Estimates for ideal, clean interfaces

I4$_1$/amd tin(101)/P4/mbm Hf$_3$Ge$_2$(100) was studied in estimated r²SCAN+rVV10, where its ideal work of separation equals 2.4 J m-2. R$\bar{3}$m NaScO$_2$(0001)/P6$_3$/mmc potassium bismuthide (0001) was studied in estimated r²SCAN+rVV10, where its ideal work of separation equals 1.2 J m-2.